Values estimated by a neural network (not first-principles results)

Within ML-r2SCAN+rVV10, NaHoS$_{2}$(10-14) [R-3m] deposited on MgF$_{2}$(110) [P4$_{2}$/mnm] (remark: this method failed a lab check) is found to have a work of separation of 0.60 J/m².
Within ML-r2SCAN+rVV10, CoF$_{2}$(101) [P4$_{2}$/mnm] deposited on Ti$_{3}$AlN(110) [Pm-3m] (remark: this method failed a lab check) is found to have a work of separation of 3.12 J/m².
CaF$_{2}$(110) [Fm-3m] deposited on MgNb$_{2}$O$_{6}$(010) [Pbcn] was studied in ML-r2SCAN+rVV10 (remark: this method failed a lab check), where its work of separation equals 1.01 J/m².
Within ML-r2SCAN+rVV10, TiB$_{2}$(0001) [P6/mmm] deposited on CaMoO$_{4}$(001) [I4$_{1}$/a], fit 3 (remark: this method failed a lab check) is found to have a work of separation of 3.20 J/m².
Mg$_{3}$P$_{2}$(110) [Ia-3] deposited on BaZnO$_{2}$(10-10) [P3$_{1}$21] was studied in ML-r2SCAN+rVV10 (remark: this method failed a lab check), where its work of separation equals 1.90 J/m².
Within ML-r2SCAN+rVV10, InP(110) [F-43m] deposited on LaAlO$_{3}$(110) [Pm-3m] (remark: this method failed a lab check) is found to have a work of separation of 0.92 J/m².
Fddd TiSi2(010) on Fm-3m Fe(111) was studied in ML-r2SCAN+rVV10 (remark: this method failed a lab check), where its work of separation equals 3.97 J/m².
PbBrF(001) [P4/nmm] deposited on Ba$_{2}$SnO$_{4}$(001) [I4/mmm] was studied in ML-r2SCAN+rVV10 (remark: this method failed a lab check), where its work of separation equals 0.29 J/m².